Machine-learning estimates, not calculations

With surrogate r2SCAN+rVV10, we obtain for Pm-3m TmAu(111) on Pm-3n V3Ge(111) an interfacial work of separation of 3.01 J m⁻².